Output of a DFT surrogate for possibly hypothetical materials.

Within ML-HSE06 + spin-orbit coupling, CdS0.3125Se0.5625Te0.125/Hg0.125Cd0.25Mg0.625Te on ZnTe(110) (remark: this method failed a lab check) is found to have a VBO (first layer relative to the second layer) of -0.61 eV.

InP/In0.5625Ga0.4375As on In0.875Al0.125As(001) was studied in ML-HSE06 + spin-orbit coupling (remark: this method failed a lab check), where its VBO (first layer relative to the second layer) equals -0.39 eV.

Within ML-HSE06 + spin-orbit coupling, an AlAs/GaP heterostructure grown on InP(001) (remark: this method failed a lab check) is found to have a VBO (first layer relative to the second layer) of -0.35 eV.

Within ML-HSE06 + spin-orbit coupling, an InxGa1−xAs (x = 0.8125)/AlAs heterostructure grown on InP(110) (remark: this method failed a lab check) is found to have a VBO (first layer relative to the second layer) of 0.53 eV.

Within ML-HSE06 + spin-orbit coupling, an InxAl1−xAs (x = 0.1875)/InAs heterostructure grown on GaSb(001) (remark: this method failed a lab check) is found to have a VBO (first layer relative to the second layer) of -0.14 eV.

Within ML-HSE06 + spin-orbit coupling, GaSb/In0.5Al0.5As on GaSb(001) (remark: this method failed a lab check) is found to have a VBO (first layer relative to the second layer) of 0.69 eV.

an InxGa1−xAs (x = 0.1875)/InxAl1−xAs (x = 0.625) heterostructure grown on GaAs(001) was studied in ML-HSE06 + spin-orbit coupling (remark: this method failed a lab check), where its VBO (first layer relative to the second layer) equals 0.05 eV.

Within ML-HSE06 + spin-orbit coupling, an In0.125Ga0.875As0.125Sb0.875/InxGa1−xAs (x = 0.625) heterostructure grown on In0.875Al0.125As(001) (remark: this method failed a lab check) is found to have a VBO (first layer relative to the second layer) of 0.54 eV.

Within ML-HSE06 + spin-orbit coupling, a Si1−xGex (x = 0.40625)/Si1−xSnx (x = 0.03125) heterostructure grown on Si0.75Ge0.25(001) (remark: this method failed a lab check) is found to have a VBO (first layer relative to the second layer) of 0.26 eV.

an InxAl1−xSb (x = 0.8125)/CdxMg1−xTe (x = 0.6875) heterostructure grown on CdTe(001) was studied in ML-HSE06 + spin-orbit coupling (remark: this method failed a lab check), where its VBO (first layer relative to the second layer) equals 0.85 eV.

an In0.125Ga0.875As0.75Sb0.25/InxAl1−xSb (x = 0.1875) heterostructure grown on GaSb(110) was studied in ML-HSE06 + spin-orbit coupling (remark: this method failed a lab check), where its VBO (first layer relative to the second layer) equals 0.01 eV.

Within ML-HSE06 + spin-orbit coupling, AlP0.875Sb0.125/AlAs on InAs(110) (remark: this method failed a lab check) is found to have a VBO (first layer relative to the second layer) of 0.08 eV.

Within ML-HSE06 + spin-orbit coupling, a Si1−xGex (x = 0.25)/InP heterostructure grown on InP(001) (remark: this method failed a lab check) is found to have a VBO (first layer relative to the second layer) of 0.58 eV.

Within ML-HSE06 + spin-orbit coupling, an AlAs1−xSbx (x = 0.375)/In0.375Al0.125Ga0.5As heterostructure grown on In0.375Al0.625As(001) (remark: this method failed a lab check) is found to have a VBO (first layer relative to the second layer) of 0.00 eV.

a CdS/InxGa1−xP (x = 0.625) heterostructure grown on InP(001) was studied in ML-HSE06 + spin-orbit coupling (remark: this method failed a lab check), where its VBO (first layer relative to the second layer) equals -1.02 eV.

an Al0.125Ga0.875As0.625Sb0.375/InAs1−xPx (x = 0.25) heterostructure grown on InP(110) was studied in ML-HSE06 + spin-orbit coupling (remark: this method failed a lab check), where its VBO (first layer relative to the second layer) equals 0.24 eV.

In0.8125Al0.1875As/GaAs0.0625Sb0.9375 on In0.81Al0.19As(001) was studied in ML-HSE06 + spin-orbit coupling (remark: this method failed a lab check), where its VBO (first layer relative to the second layer) equals -0.74 eV.

an InxGa1−xAs (x = 0.375)/Al0.25Ga0.75As0.625Sb0.375 heterostructure grown on AlAs0.75Sb0.25(001) was studied in ML-HSE06 + spin-orbit coupling (remark: this method failed a lab check), where its VBO (first layer relative to the second layer) equals -0.23 eV.

Si0.84375Ge0.15625/Si0.96875Ge0.03125 on Ge(110) was studied in ML-HSE06 + spin-orbit coupling (remark: this method failed a lab check), where its VBO (first layer relative to the second layer) equals 0.06 eV.

an AlxGa1−xSb (x = 0.5625)/InP heterostructure grown on GaSb(110) was studied in ML-HSE06 + spin-orbit coupling (remark: this method failed a lab check), where its VBO (first layer relative to the second layer) equals 0.65 eV.

a GaAs1−xSbx (x = 0.6875)/InxAl1−xSb (x = 0.0625) heterostructure grown on GaSb(001) was studied in ML-HSE06 + spin-orbit coupling (remark: this method failed a lab check), where its VBO (first layer relative to the second layer) equals 0.33 eV.

Within ML-HSE06 + spin-orbit coupling, a GaSb/In0.625Al0.375As0.8125Sb0.1875 heterostructure grown on InP(001) (remark: this method failed a lab check) is found to have a VBO (first layer relative to the second layer) of 0.74 eV.

an AlAs1−xSbx (x = 0.625)/Zn0.4375Cd0.0625Mg0.5S0.25Se0.5Te0.25 heterostructure grown on InP(001) was studied in ML-HSE06 + spin-orbit coupling (remark: this method failed a lab check), where its VBO (first layer relative to the second layer) equals 1.23 eV.

Within ML-HSE06 + spin-orbit coupling, InAs0.75Sb0.25/ZnSe0.4375Te0.5625 on InP(001) (remark: this method failed a lab check) is found to have a VBO (first layer relative to the second layer) of 0.79 eV.